Estimated by a model fitted to DFT

- Mg(0001) on Ni2Si(101) (Co2Si structure): surrogate r²SCAN+rVV10 (remark: this method has passed no lab check, and failed one on pairs that react) W$_{sep}$ 2.52 J/m^2
- cubic BaMoO$_3$(111) on top of tetragonal TiSb$_2$(110): surrogate r²SCAN+rVV10 W$_{sep}$ 2.37 J/m^2
- Mg(0001) in contact with V-terminated VB$_2$(0001): surrogate r²SCAN+rVV10 (remark: this method has passed no lab check, and failed one on pairs that react) W$_{sep}$ 2.87 J/m^2
- Ce(001) in contact with OsO$_2$(110): surrogate r²SCAN+rVV10 (remark: this method has passed no lab check, and failed one on pairs that react) W$_{sep}$ 5.34 J/m^2